Estimates, from a fitted model

For each compound: ML-estimated formation enthalpy [eV/atom]; ML-estimated mean atomic volume [Å³ per atom]; ML-estimated rigidity [gigapascals]; ML-estimated modulus of elasticity [GPa]
SrGaF₅ -3.5 13.52 27.0 69
NiI₂(H₂O)₆ -0.9 11.80 9.0 23
cubic Er₄PPt (F4̄3m, cubic) -1.1 23.8 36.0 100
trimagnesium diarsenate -2.4 12.19 47.5 120
CsNi₂As₃ -0.39 22.8 21.0 55
Au2S3 0.00 21.8 14.3 37
Nb₅Ga -0.16 17.49 56 160
KGaW₂O₈ -2.2 16.49 22.8 57